Output of a DFT surrogate for possibly hypothetical materials (not calculations).

compound; symmetry; system; theory; result
Na2CaNpF8; C2, no. 5; -; ML-r2SCAN meta-GGA; predicted band gap with spin-orbit coupling 1.56 eV
Co2IrGa3; P4/nmm, no. 129; -; ML-r2SCAN meta-GGA; interband ε2 (0.5 eV) 32.6
Y3FeO6; Cmc2_1, no. 36; -; ML-r²SCAN+U and HSE06; largest longitudinal d 1.9 pC/N
PbSbO2F; Cmcm; -; ML-r²SCAN+rVV10; predicted least direct gap 2.53 eV
Te2MgGeO6; Fm-3m; -; ML-HSE06 hybrid DFT; predicted least direct gap with spin-orbit coupling 2.56 eV
LiSrGa4; P-6m2, no. 187; -; ML-r2SCAN meta-GGA; states at Fermi level with spin-orbit coupling 0.241 per eV per atom
ZnCuAg; P4/nmm, no. 129; -; ML-r2SCAN meta-GGA; elastic constant (C11) 144 GPa
Ho5Re2S12N2O4; Pbcm; -; ML-PBEsol+U; total infrared intensity 9339 km/mol
Sr3BiRhO6; R-3c, no. 167; -; ML-HSE06 hybrid DFT; refractive index 2.20
K2RbTa6Mo2AsO24; P-1, no. 2; -; ML-r²SCAN+U; distance to the next valence band of its spin 0.075 eV
Mg3Mo2P6W14O54; I-4m2, no. 119; -; ML-r²SCAN+U; lead of parallel spins over the best other order -1 meV per magnetic atom
Cs3ThF7; Cm, no. 8; -; ML-r²SCAN shifted to the HSE06 gap; predicted onset above band gap 0.377 eV
OsSbSe; P2_1/c, no. 14; -; ML-r2SCAN meta-GGA; highest phonon frequency 285 cm-1
SrTaVPd2; I-4m2, no. 119; -; ML-r2SCAN meta-GGA; colour CIELAB (L*) 75.6
CsMoS2F3; Imma, no. 74; -; ML-r2SCAN meta-GGA; r2SCAN gap without the coupling 1.82 eV
Mg8In2SiGeO4; P4/mbm; -; ML-r2SCAN meta-GGA; states at Fermi level with spin-orbit coupling 0.106 per eV per atom
Na3Ca2WO6; C2/m, no. 12; -; ML-r²SCAN+U shifted to the HSE06 gap; onset of direct absorption at 1 per μm 2.14 eV
Zn3NiRhPdAl3; P-6; -; ML-r2SCAN meta-GGA; unscreened plasma energy of free electrons 5.58 eV
LaCd; Pbca, no. 61; -; ML-r2SCAN meta-GGA; zero point energy 14.1 meV/atom
Ti3Au2In3; P-62m; -; ML-r2SCAN meta-GGA; permittivity at 633 nm (ε1) -0.9
C16H24N2NiO14S2; P-1, no. 2; -; ML-r²SCAN with spin–orbit coupling; valence spin splitting coefficient α 0.0000 eV Å
CaMgBe5Co4P7; P4/mmm, no. 123; -; ML-r²SCAN+rVV10; magnetisation 0.018 T
Sr5W2N7; P-1; -; ML-r2SCAN meta-GGA; gap slope with pressure 6 meV/GPa
BaCe2NpN5; Immm, no. 71; (112) slab; ML-r2SCAN meta-GGA; filled surface states above valence top 0.179 eV
SrNbF7; P2_1/m, no. 11; -; ML-r²SCAN0, of the electrons alone, at long wavelengths; refractive index 1.525
Mg2TeSe4; Fdd2, no. 43; -; ML-r2SCAN meta-GGA; gap slope with pressure -21 meV/GPa
Sr4Al2Zn12Co2Ir5; P-1, no. 2; -; ML-r2SCAN meta-GGA; rms Fermi velocity 3.03 ×10⁵ m/s
Pd4(VO4)3; P-3, no. 147; -; ML-r²SCAN+U; electron density of states mass 6.7 m_e
Cs(110) (Im-3m)/LiPd(0001) (P-6m2) junction; -; -; ML-r²SCAN+rVV10; shortest distance across 3.28 Å
Ba4Mg3; I4/mmm; -; ML-r2SCAN meta-GGA; sunlight absorbed by an opaque piece 39.2 %
Ni12InTe3; P4/mmm, no. 123; -; ML-r2SCAN meta-GGA; reflectance (633 nm) 64.4 %
SrAlGeBr; P3m1, no. 156; -; ML-r2SCAN meta-GGA; vibrational free energy (1000 K) -433 meV/atom